Estimates, from a fitted model

ML-estimated volume per atom [Å³/atom]:
Rb4Ti3Ag9 is 28
ErFe2.85Co0.15B4O12 is 9.9
Ba4LiAl2B8Cl3S18 (space group P42nm) is 22
TiP2H18Br2O6 is 11.3
monoclinic SrAl3YO7 (space group P2_1) is 13.2
BZnWIO4 is 16.3
BaSi2Ag2 is 22
HfNiHg2 is 17.8